Compound & Space group & Theory & Spin-splitting strength α in the conduction band [eV Å] \\
\hline
Ag2ZnSiSe4 & I-42m & ML-r2SCAN+SOC & 0.0946 \\
RaClF & P4/nmm & ML-r2SCAN+SOC & 0.0000 \\
Ba6LaY(BO3)6 & R-3 & ML-r2SCAN+SOC & 0.0000 \\
Cs3Na2VZn3O8 & P1 & ML-r2SCAN+SOC & 0.0562 \\